Machine-learning estimates, not calculations

ML-predicted r²SCAN+rVV10 run on V3B2(110) [P4/mbm]/CaB2O4(001) [Pbcn] (remark: this method failed a lab check: work of separation) finished: work of interfacial separation = 1.38 J/m²
ML-predicted r²SCAN+rVV10 run on Fm-3m Co(100) on Fm-3m Pb(111) finished: work of interfacial separation = 2.56 J/m²
ML-predicted r²SCAN+rVV10 run on P-6m2 NbN(10-10) on P63/mmc Mo2GaC(10-12) finished: work of interfacial separation = 2.67 J/m²
ML-predicted r²SCAN+rVV10 run on In(101) on SrMoO4(112) (scheelite structure) (remark: this method failed a lab check: a work of adhesion's change between two substrates) finished: work of separation (WoS) = 0.48 J/m²